Estimates for ideal, clean interfaces

Crystal  Functional  Remark  Work of separation [J/m²]
antiperovskite Ti$_3$AlN(100)/cubic C(100) interface  surrogate r²SCAN+rVV10  this method failed a lab check: work of separation  5.5
tetragonal LaCuOS(001)/antifluorite Na$_2$O(111) interface  surrogate r²SCAN+rVV10  -  1.2
RuAl(110) on Mg-ended MgB2(0001) (aluminium diboride structure)  surrogate r²SCAN+rVV10  this method has passed no lab check, and failed one on pairs that react  3.2
film of Ru(0001) on MnP-type NiGe(210)  surrogate r²SCAN+rVV10  this method has passed no lab check, and failed one on pairs that react  3.4
P21/c Pt5Se4(001) on P213 PdGa(100)  surrogate r²SCAN+rVV10  -  1.5
hexagonal Mo$_2$GaC(10-12)/tetragonal Hf$_2$Ge(211) interface  surrogate r²SCAN+rVV10  -  3.4
cubic LaMg$_2$(100)/orthorhombic YF$_3$(010) interface  surrogate r²SCAN+rVV10  this method failed a lab check: work of separation  0.6
I4/mmm Gd2BiO2(101) on I41/a SrZnF4(112)  surrogate r²SCAN+rVV10  this method failed a lab check: work of separation  1
orthorhombic InVO$_4$(010)/orthorhombic SrGa$_2$Te$_4$(010) interface  surrogate r²SCAN+rVV10  -  0.9
rutile CoF$_2$(100)/cubic MgSe$_2$(100) interface  surrogate r²SCAN+rVV10  -  1
delafossite PtCoO$_2$(11-20)/rhombohedral RbNdS$_2$(10-14) interface  surrogate r²SCAN+rVV10  this method failed a lab check: work of separation  1.2
cubic ScSe(100)/hexagonal Ru(10-11) interface  surrogate r²SCAN+rVV10  -  2.6
hexagonal WC(10-10)/β-KBiS$_2$(10-14) interface  surrogate r²SCAN+rVV10  this method failed a lab check: work of separation  0.8
cubic ScPt(110)/cubic TaIr$_3$(100) interface  surrogate r²SCAN+rVV10  -  4.2
hexagonal Ru(10-11)/fcc Cu(110) interface  surrogate r²SCAN+rVV10  -  4
Fm-3m VN(100) on Cmc21 MoP2(010)  surrogate r²SCAN+rVV10  -  1.3
hexagonal Re(0001)/tetragonal Ba$_2$CaWO$_6$(101) interface  surrogate r²SCAN+rVV10  this method failed a lab check: work of separation  0.7
orthorhombic Co$_2$Si(100)/cubic HfRu(100) interface  surrogate r²SCAN+rVV10  -  6
hexagonal Re(0001)/cubic ScPt(110) interface  surrogate r²SCAN+rVV10  -  3.5
film of Pd(111) on N-terminated ε-Fe2N-type Ta$_2$N(0001)  surrogate r²SCAN+rVV10  this method has passed no lab check, and failed one on pairs that react  2.5
hexagonal NiSb(0001)/trigonal CaMg$_2$As$_2$(10-11) interface  surrogate r²SCAN+rVV10  this method failed a lab check: work of separation  1.6
film of Pt$_3$Sn(111) on molybdenum disilicide-type WSi$_2$(001)  surrogate r²SCAN+rVV10  this method has passed no lab check, and failed one on pairs that react  3.6
K2PtCl4 (201)/K2PtS2 (011)  surrogate r²SCAN+rVV10  -  0.3
rhombohedral La$_4$Ti$_3$O$_{12}$(01-12)/antifluorite Be$_2$C(111) interface  surrogate r²SCAN+rVV10  -  1.3
orthorhombic Ti$_6$Ge$_5$(110)/tetragonal MnPd(110) interface  surrogate r²SCAN+rVV10  -  3.2
Pnma SrRuO3(010) on I4/m Zr5Te4(110)  surrogate r²SCAN+rVV10  -  2.3
cubic TiRu(100)/cubic CaSe(100) interface  surrogate r²SCAN+rVV10  this method failed a lab check: work of separation  1.7
R-3m PtCoO2(0001) on I4/mmm MoSi2(101)  surrogate r²SCAN+rVV10  -  5.8
cubic HfN(100)/scheelite CaWO$_4$(001) interface  surrogate r²SCAN+rVV10  this method failed a lab check: work of separation  1.7
β-Ta$_2$N(10-10)/orthorhombic Ta$_3$N$_5$(001) interface  surrogate r²SCAN+rVV10  this method failed a lab check: work of separation  3.8
Fm-3m Pb(100) on Fm-3m NaBr(100)  surrogate r²SCAN+rVV10  this method failed a lab check: work of separation  0.3
film of Cd(0001) on fluorite-type PbF$_2$(111)  surrogate r²SCAN+rVV10  this method failed a lab check: a work of adhesion's change between two substrates  0.4